compound; space group; case; theory; IP [eV]
monoclinic Ca4Cu3ZnZr8O24; Pm; (010) face; ML-r²SCAN; 5.7